Estimates from a network trained on simulations.

With ML-PBEsol + spin-orbit coupling, we obtain for BiGaI in P-3m1 a phonon-limited resistivity at 300 K of 71 μΩ cm.